Properties predicted by machine learning.

CoSn2O6 in P-31m by ML-r2SCAN+U+rVV10 → energy separation to the next conduction band of the same spin 0.20 eV
PdV3LiO2F7 in I4_1md, No. 109 by ML-r2SCAN+U → energy separation to the next conduction band of the same spin 0.05 eV
Cu3CrO6 in R-3 by ML-r2SCAN+U → energy separation to the next conduction band of the same spin 0.02 eV
Cs3LiIrO4 in C2/c by ML-r²SCAN → energy separation to the next conduction band of the same spin 0.01 eV